Within ML-HSE06+SOC, InAs/GaAs1−xSbx (x = 0.8125), strained to AlSb (001) (remark: this method failed a lab check) is found to have an Ec(GaAs0.1875Sb0.8125) - Ec(InAs) of 0.59 eV.
Pd solute in Ir at 600 K was studied in ML-r2SCAN, where its segregation free energy at grain boundaries (ΔF_seg) equals -0.34 eV.
Within ML-r2SCAN, AsFO4Th in Pnma is found to have a high-frequency dielectric constant ε∞ of 3.14.
crystalline MoN on amorphous HfSiO4 was studied in ML-r2SCAN (remark: a learned potential made the glass), where its unrelaxed interfacial separation energy per unit area equals 1.39 J/m².